Calculated results with some random noise added

When the Lu_Hf substitutional defect paired with a single Sc atom replacing Hf at nearest-neighbour distance in monoclinic HfO2 in P21/c is calculated with approximate HSE06 (remark: the host may rearrange around Lu_Hf–Sc_Hf(+1)), the +1/0 charge-state transition energy above the VBM is 0.89 eV.

We ran approximate HSE06 on As on Si's site next to S on O's site in α-quartz SiO2 and found that its E(0/-1) − E_VBM is 4.38 eV.